Neither calculated nor measured, every value below is a machine-learned model's estimate of what the named method would find. Some random noise has been added.

The entry for a vacancy whose nearest neighbours include one B and three P in germanium records the estimated HSE06 full dissociation energy (cost of separating the cluster into a vacancy and individual dopants, all neutral) as 4.84 eV.
Density functional theory with estimated HSE06 puts the binding energy (cost of moving the two defects far apart, all species neutral) for the nearest-neighbour pair of C at a site normally held by Ge and interstitial Na in SiGe at 0.08 eV.
What does estimated HSE06 give for the neutral-pair binding energy of the nearest-neighbour pair of Au on the Ge sublattice and a single F interstitial in SiGe? 0.79 eV.
Entry for substitutional Sn adjacent to substitutional Co on the Ge site in Ge (Fd-3m): estimated HSE06 pair binding strength (energy by which the neutral pair lies below its separate neutral constituents) = 0.0 eV.
Next is an interstitial Mo atom held at the vacancy-dopant cluster As2V in Ge (Fd-3m) (remark: all defects neutral), where estimated HSE06 puts the binding energy of the added interstitial at about 2.85 eV.
What does estimated HSE06 give for the neutral-pair binding energy (positive when the pair is more stable than its separate neutral parts) of a defect pair in silicon with a single Zr interstitial next to substitutional Ge on the Si site? about 0.0 eV.
We consider one Ca atom in place of a host Ge atom next to Cr substituting for Ge in SiGe (F-43m) (remark: all defects neutral), for which the estimated HSE06 pairwise binding energy is 1.34 eV.
Going by estimated HSE06, the pair binding energy (neutral charge states, negative if unbound) for substitutional W on the Si site as a nearest neighbour of one Nb atom in place of a host Si atom in SiGe (F-43m) should be 1.8 eV.
With estimated HSE06, the neutral-interstitial binding energy for interstitial S bound to the dopant-decorated vacancy C4V in Ge is 2.77 eV.
For the cluster binding energy (isolated neutral vacancy and dopants minus the neutral cluster) of a cluster of two B and two Se substituted next to a vacancy in Si, estimated HSE06 yields 7.0 eV.
For SiGe, ordered as zinc blende (the real alloy is random) containing Co at an interstitial site and the Pt-on-Ge substitution as nearest neighbours, the estimated HSE06 binding energy (drop in energy from two distant neutral defects to one neutral pair) is 1.5 eV.
The estimated HSE06 data give the association energy (energy released on pairing, with all species neutral) for La occupying one Ge site adjacent to a single Ca atom replacing Ge in SiGe, ordered as zinc blende (the real alloy is random) as 1.5 eV.
